Machine-learning estimates for possibly hypothetical materials (not calculations)

crystal; functional; remark; work of separation [J/m²]
cesium hexachlorostannate (110) (Fm3̄m)/silica(101̄0) (P3₂21), lattice match 2; ML-r2SCAN+rVV10; this method failed a lab check; 0.89
Fm-3m Au(100) on P42/mnm SnO2(100); ML-r2SCAN+rVV10; this method failed a lab check; 0.83
titanium diboride (101̄2) (P6/mmm)/barium titanate (100) (P4mm); ML-r2SCAN+rVV10; this method failed a lab check; 2.90
sodium(100) (Im3̄m)/strontium titanate (100) (Pm3̄m), lattice match 2; ML-r2SCAN+rVV10; this method failed a lab check; 1.32